These calculated values have been blurred a little, so none is exact

wurtzite GaN, Li_Ga substitutional defect with substitutional Be on the Ga site as its nearest neighbour by approximate HSE06 → binding energy (positive if they attract) (Be_Ga(-1) + Li_Ga(-1) → Be_Ga–Li_Ga(-2)) 0.2 eV
crystalline InGaZnO4, with Ga and Zn ordered in rows, Zn vacancy adjacent to Hf substituting for In by approximate HSE06 (remark: the host may rearrange around Hf_In–v_Zn(+2); a lower state of Hf_In–v_Zn(+2) may be missing; the host may rearrange around Hf_In–v_Zn(+1)) → +2/+1 thermodynamic level (from VBM) 0.11 eV
polar orthorhombic HfO2, Zr_Hf substitution beside aluminum on the hafnium site by approximate HSE06 → neutral binding energy 0.64 eV
bixbyite In2O3, Hf_In-Ti_In pair by approximate HSE06 → binding energy in the neutral charge state -0.24 eV